Predictions of a model fitted to DFT for materials that may not exist (not calculations)

Calculations on tetragonal CuAl2(110)/cubic ScN(100) with ML-r2SCAN+rVV10 with HSE06 band edges (remark: this method failed a lab check) yield a barrier height Φ_Bn of -0.12 eV.